Neither calculated nor measured, every value below is a machine-learned model's estimate of what the named method would find. Some random noise has been added.

If ML-estimated HSE06 is used for the complex formed when Co at an interstitial site joins a single P2V defect in Si (Fd-3m), the resulting sequential binding energy (energy with which the preformed neutral cluster holds one further neutral interstitial) is 3.61 eV.
Q: What is the ML-estimated HSE06 attachment energy (one extra neutral interstitial joining a neutral cluster, positive if bound) for one Nb atom in an interstitial position held at the dopant-decorated vacancy As3V in germanium? A: about 2.20 eV.
Estimated pair stabilization energy (energy saved by combining two neutral defects into a neutral complex) for Ge (Fd-3m) with substitutional Cr sitting right next to an extra Ti atom between lattice sites (ML-estimated HSE06): about 2.71 eV.
For a pair of adjacent defects in silicon comprising Cr on the Si sublattice and a single Sn atom replacing Si (remark: all defects neutral), the ML-estimated HSE06 pair binding energy is 0.4 eV.
Method: ML-estimated HSE06; property: total vacancy-dopant binding energy; structure: a vacancy with two B and one Ga on neighbouring lattice sites in germanium (remark: all defects neutral); value: about 0.6 eV.
According to ML-estimated HSE06, the complex binding energy (sum of the two neutral formation energies minus that of the neutral pair) for an extra N atom between lattice sites paired with a single Hf atom replacing Si at nearest-neighbour distance in SiGe, ordered as zinc blende (the real alloy is random) equals 1.6 eV.
